Estimated by a model fitted to DFT

estimated HSE06 run on 3C-SiC, nearest-neighbour pair of Au occupying one Si site and the Si monovacancy (remark: shallow levels aren't counted) finished: energy of the +1/0 transition above the valence band top = 0.2 eV
ML-estimated HSE06 run on diamond, empty C lattice site and Pd on the C sublattice side by side (remark: shallow levels aren't counted) finished: energy of the +1/0 transition above the valence band top = 1.05 eV
ML-HSE06 run on HfO2 (Pca21), V_O vacancy beside tin replacing a hafnium atom (remark: shallow levels aren't counted) finished: 0/-1 level relative to the VBM = 4.76 eV
surrogate HSE06 run on wurtzite AlN (P63mc), Mn_Al-Na_Al pair (remark: shallow levels aren't counted) finished: +2/+1 level, VBM-referenced = 0.23 eV
surrogate HSE06 run on SiGe, ordered as zinc blende (the real alloy is random), vacant Si site beside Se in place of one Si atom (remark: shallow levels aren't counted) finished: transition level for +1/0 relative to the VBM = 0.22 eV
ML-estimated HSE06 run on hexagonal BN, C-on-B substitution immediately neighbouring the Mg_B substitutional defect (remark: shallow levels aren't counted) finished: ε(0/-1) above the valence band maximum = 4.92 eV
estimated HSE06 run on wurtzite GaN (P63mc), nearest-neighbour pair of Ga occupying one N site and the F_N substitutional defect (remark: shallow levels aren't counted) finished: E(0/-2) − E_VBM = 3.08 eV
estimated HSE06 run on silicon, interstitial Si in the first coordination shell of the Fe interstitial (remark: shallow levels aren't counted) finished: +2/+1 level, VBM-referenced = 0.15 eV
ML-estimated HSE06 run on rutile TiO2 (P42/mnm), As on Ti's site next to a vacancy of O (remark: shallow levels aren't counted) finished: E(+3/+1) − E_VBM = 2.6 eV
ML-predicted HSE06 run on zinc-blende ZnS (F-43m), Fe_Zn-Y_Zn pair (remark: shallow levels aren't counted) finished: +1/0 thermodynamic level (from VBM) = 2.95 eV
surrogate HSE06 run on zinc-blende GaAs, V_As-F_i complex (remark: shallow levels aren't counted) finished: location of ε(+2/0) above the valence band edge = 0.27 eV
surrogate HSE06 run on ZnTe (F-43m), Se_Te substitution next to a F interstitial (remark: shallow levels aren't counted) finished: (+1/-1) level measured from the valence band maximum = 0.2 eV
ML-predicted HSE06 run on α-Al2O3, nearest-neighbor pair of a Cr atom at an interstitial site and Li on the Al site (remark: shallow levels aren't counted) finished: +2/+1 charge-state transition energy above the VBM = 0.68 eV
estimated HSE06 run on zinc-blende InP (F-43m), Lu on In's site next to a vacancy of In (remark: shallow levels aren't counted) finished: ε(-2/-3) above the valence band maximum = 1.02 eV
estimated HSE06 run on monoclinic ZrO2 (P21/c), first-neighbour pair formed by a single Na atom replacing Zr and interstitial H (remark: shallow levels aren't counted) finished: transition level above valence band (-2/-4) = 4.73 eV
surrogate HSE06 run on 3C-GaP, Mo substituting for Ga next to a Na atom occupying a Ga site (remark: shallow levels aren't counted) finished: +1/0 level relative to the VBM = 0.22 eV
ML-estimated HSE06 run on HfZrO4 (Pc), As_Zr substitution paired with substitutional strontium on the hafnium sublattice, an ordered alloy (remark: shallow levels aren't counted) finished: transition level above valence band (-1/-3) = 3.8 eV
ML-estimated HSE06 run on beta-Ga2O3 (C2/m), In_Ga-P_Ga complex (remark: shallow levels aren't counted) finished: transition level above valence band (+2/0) = 3.67 eV
ML-predicted HSE06 run on wurtzite ZnO (P63mc), one Se atom in place of a host O atom immediately neighbouring C at an interstitial site (remark: shallow levels aren't counted) finished: +2/+1 level, VBM-referenced = 1.21 eV
ML-predicted HSE06 run on zircon-type HfSiO4, complex of substitutional beryllium on the silicon sublattice and substitutional carbon on the oxygen sublattice (remark: shallow levels aren't counted) finished: (+2/+1) level measured from the valence band maximum = 3.18 eV
estimated HSE06 run on hexagonal La2O3, nearest-neighbor pair of a H_i interstitial and a Sb atom occupying a La site (remark: shallow levels aren't counted) finished: transition level above valence band (+1/-1) = 3.34 eV
estimated HSE06 run on sinoite (Si2N2O), C on Si's site next to interstitial K (remark: shallow levels aren't counted) finished: thermodynamic +1/-1 level above the valence band = 4.02 eV
estimated HSE06 run on InGaZnO4 (P2/m), Sc on the In sublattice and Al substituting for Ga on neighbouring sites, an ordered alloy (remark: shallow levels aren't counted) finished: location of ε(+1/0) above the valence band edge = 0.03 eV
estimated HSE06 run on cubic Sc2O3 (Ia-3), gallium substituting for scandium beside a C_O substitution (remark: shallow levels aren't counted) finished: thermodynamic +6/+4 level above the valence band = 1.98 eV